Estimates, from a fitted model

ML-estimated dielectric constant ε_∞
Sc0.31Lu0.69FeO3: 5.1
MnCo2F6: 2.2
NaGaS2: 4.2
Sc0.6272Ti0.0128In0.13Ga0.23N: 7.7
TbYbO3: 3.9
SeF6: 1.9
MnCo3Sb2O9: 4.2
TbLaO3: 4.2
Al0.56Ga0.41In0.0285NTl0.0015: 4.5
TbTmS3: 6.6
Dy2Pb2O7: 5.0
AlCoPO5: 2.6
P63mc Al0.23In0.02Ga0.75N0.95P0.05: 5.0
Mg0.02Ba0.98F2: 2.2
Sr3Rb2SiO6: 3.0
RbHfNCl2: 3.7